These calculated values have been blurred a little, so none is exact.

The predicted ΔE relative to the closest pair (lowest found, q = -1, d = 4.52 Å) for a Sr substitutional on Hf complexed with a F substitutional on O in monoclinic hafnium dioxide, using approximate DFT (r2SCAN), is 0.93 eV.
Question: For B on Si's site next to C on N's site in β-Si3N4 (P63/m), what is the ΔE relative to the closest pair (lowest found, q = -2, d = 3.3 Å) in approximate DFT (r2SCAN)? Answer: -0.02 eV.
[approximate DFT (r2SCAN)] The ΔE relative to the closest pair (lowest found, q = +3, d = 4.76 Å) for a missing O atom complexed with a F substitutional on O in monoclinic hafnium dioxide (P2_1/c) is -0.08 eV.
In the case of a Se substitutional on As complexed with Ga on the As site in gallium monoarsenide, the ΔE relative to the closest pair (lowest found, q = -1, d = 5.67 Å) from approximate DFT (r2SCAN) is 0.1 eV.
Note that the approximate DFT (r2SCAN) ΔE relative to the closest pair (lowest found, q = +3, d = 4.16 Å) for a missing O atom complexed with a Si substitutional on Sc in C-type scandium(III) oxide is about 1.0 eV.
If you need the ΔE relative to the closest pair (lowest found, q = +1, d = 3.97 Å) for N on O's site next to a vacancy of O in anatase TiO2 (I41/amd) (remark: N_O–v_O(+1) is lower with its parts further apart; a level of N_O–v_O may be missing), approximate DFT (r2SCAN) gives about 0.30 eV.
Property: ΔE relative to the closest pair (lowest found, q = -1, d = 4.9 Å); system: a N substitutional on P complexed with a Cd substitutional on In in indium monophosphide; approximate DFT (r2SCAN) value: about 0.29 eV.
The approximate DFT (r2SCAN) value of the ΔE relative to the closest pair (lowest found, q = +1, d = 3.52 Å) for a Zr substitutional on Hf complexed with a F substitutional on O in polar orthorhombic hafnium dioxide (Pca2_1) is 0.11 eV.
The table lists the approximate DFT (r2SCAN) ΔE relative to the closest pair (lowest found, q = -2, d = 4.36 Å) for a Mg substitutional on Si complexed with a Ge substitutional on Si in 4H-carborundum (P6_3mc) as -0.19 eV.
In this work, the ΔE relative to the closest pair (lowest found, q = -1, d = 3.83 Å) for an oxygen–indium divacancy in bixbyite indium sesquioxide (Ia-3) at the approximate DFT (r2SCAN) level is about 1.15 eV.
The approximate DFT (r2SCAN) prediction for the ΔE relative to the closest pair (lowest found, q = 0, d = 2.95 Å) of a substitutional O atom complexed with a substitutional Mg atom in cubic diamond (carbon) is about 4.3 eV.
Checked the approximate DFT (r2SCAN) ΔE relative to the closest pair (lowest found, q = +1, d = 4.35 Å) for a missing C atom complexed with a P substitutional on C in 4H-carborundum and got about 0.9 eV.
Within approximate DFT (r2SCAN), the ΔE relative to the closest pair (lowest found, q = +2, d = 4.14 Å) for F on O's site next to Hf on Al's site in rhombohedral LaAlO3 (R-3c) comes to -0.6 eV.
With the approximate DFT (r2SCAN) functional, the ΔE relative to the closest pair (lowest found, q = -2, d = 3.84 Å) for Al on Hf's site next to N on O's site in monoclinic HfO2 (P21/c) works out to about -0.28 eV.
Evaluating the ΔE relative to the closest pair (lowest found, q = +1, d = 4.41 Å) for a missing O atom complexed with an Al substitutional on Ge in rutile germanium oxide (P4_2/mnm) with approximate DFT (r2SCAN) gives 0.44 eV.
The approximate DFT (r2SCAN) data give the ΔE relative to the closest pair (lowest found, q = -1, d = 4.02 Å) for a Mg substitutional on Hf complexed with a F substitutional on O in ferroelectric orthorhombic hafnium dioxide as about 0.8 eV.
Property: ΔE relative to the closest pair (lowest found, q = +1, d = 5.68 Å); system: a substitutional C atom complexed with a substitutional Bi atom in germanium; approximate DFT (r2SCAN) value: about 0.1 eV.
